## SrPtTe2 (space group P2/m)
ML-DFT (r2SCAN) results
binding energy per atom relative to free atoms (SOC included): 3.8 eV atom⁻¹